Estimates for ideal, clean interfaces

crystal  functional  remark  work of separation [J/m²]
NiGe(011) [Pnma]/CuAu(101) [P4/mmm] interface  surrogate r2SCAN+rVV10  -  2.2
Hf₃Si₂(110) [P4/mbm]/ZrS₃(001) [P2₁/m] interface  surrogate r2SCAN+rVV10  this method failed a lab check: work of separation  4.36
Pn-3m SiC2N4(110) on F-43m GaP(110)  surrogate r2SCAN+rVV10  -  0.33
ScSb(100) [Fm3̄m]/MnPt(110) [P4/mmm] interface  surrogate r2SCAN+rVV10  -  2.33
PtSn₂(110) [Fm3̄m]/KMgF₃(110) [Pm3̄m] interface  surrogate r2SCAN+rVV10  this method failed a lab check: work of separation  0.35
HfSi(001) [Pnma]/Y₂BiO₂(101) [I4/mmm] interface  surrogate r2SCAN+rVV10  -  2.01
Fdd2 Y3Ge5(001) on I4/mmm SnF4(001)  surrogate r2SCAN+rVV10  this method failed a lab check: work of separation  1.07
NbRu(101) [P4/mmm]/LiI(100) [Fm3̄m] interface  surrogate r2SCAN+rVV10  this method failed a lab check: work of separation  0.72
TiSb₂(110) [I4/mcm]/NbRh₃(110) [Pm3̄m] interface  surrogate r2SCAN+rVV10  -  3.46
YH₂(110) [Fm3̄m]/Cr(111) [Im3̄m] interface  surrogate r2SCAN+rVV10  -  2.31
Fm-3m Au(110) on Fm-3m LaH2(111)  surrogate r2SCAN+rVV10  -  2.38
Nb₃Si₂(100) [P4/mbm]/Zr₃AlN(021) [Cmcm] interface  surrogate r2SCAN+rVV10  -  3.7